Output of a DFT surrogate (not simulated directly)

Q: What does ML-r2SCAN+U give for the BeAlZnAgO4(11-2) surface in Pm?
A: The ionization potential (IP) is 5.8 eV.

Task: estimate the ML-r2SCAN+rVV10 result for the InPaS4(010) surface in Pmc21.
Answer: ionization potential (IP) 6.4 eV

Q: What does ML-r²SCAN give for the Tl2BaSiO4(100) surface in P21/c?
A: The ionization potential (IP) is 5.2 eV.

Q: What does ML-r²SCAN give for the Ba2SnAs4(102) surface in I-42d?
A: The ionization potential (IP) is 3.7 eV.

Q: What does ML-r²SCAN give for the Rb3Bi(110) surface in Fm-3m?
A: The ionization potential (IP) is 2.3 eV.

Task: estimate the ML-r²SCAN result for the Ba3Ga3N5(100) surface in C2/c.
Answer: ionization potential (IP) 1.9 eV

Task: estimate the ML-r2SCAN+rVV10 result for the BaSr4MgW2O12(010) surface in Pmn21.
Answer: ionization potential (IP) 5.3 eV

Q: What does ML-r²SCAN give for the Ga2Y5IrO12(100) surface in P-1?
A: The ionization potential (IP) is 4.1 eV.

Q: What does ML-r2SCAN+rVV10 give for the (010) surface of C8H8N2OS in P-1?
A: The ionization potential (IP) is 5.3 eV.

Task: estimate the ML-r2SCAN+rVV10 result for the (100) surface of Ba2YNbO6 in Fm-3m.
Answer: ionization potential (IP) 4.6 eV

Q: What does ML-r²SCAN give for the AgAcS2(001) surface in I41/amd?
A: The ionization potential (IP) is 4.7 eV.

Task: estimate the ML-r²SCAN result for the PbCr2O4(120) surface in Ama2.
Answer: ionization potential (IP) 4.4 eV